The following values are all machine-learning estimates of the named functional's results, rather than calculations or measurements. Some random noise has been added.

Estimated r2SCAN puts the segregation energy (energy change on moving the dopant from inside the semiconductor to its most stable interface site) for one vanadium atom in an interstitial position at the interface of Ge(111) with an overlayer of Ti$_{2}$Pd (remark: an idealized interface) at about -3.1 eV.
The value we adopt for the estimated r2SCAN solute segregation energy (energy with the dopant at its preferred interface site less that with it in the semiconductor) of one molybdenum atom in an interstitial position at the plane of contact between YPb$_{2}$ (relaxed from COD 1523371) and Si(100) (remark: an idealized interface) is -1.9 eV.
For a system consisting of an extra chlorine atom between lattice sites sitting between the Yb$_{3}$Si$_{5}$ film and the Ge(100) surface (remark: an idealized interface), the estimated r2SCAN segregation energy (minimum dopant energy over interface sites minus its energy within the semiconductor) is about -3.8 eV.
Q: What is the estimated r2SCAN minimum segregation energy (interface minus semiconductor interior, at the most favourable site) for an interface between Ir$_{2}$Si (Co2Si type) and Ge(111) containing an interstitial carbon atom (remark: an idealized interface)? A: about -2.2 eV.
Within the estimated r2SCAN approximation, the bulk-to-interface segregation energy for interstitial zirconium at the YNi/Ge(110) interface (remark: an idealized interface) takes the value -2.0 eV.
The predicted best-site segregation energy (interface minus semiconductor interior) for arsenic substituting for Si at the interface of Si(111) with an overlayer of Hf$_{5}$Si$_{3}$ (remark: an idealized interface), using estimated r2SCAN, is about -1.0 eV.
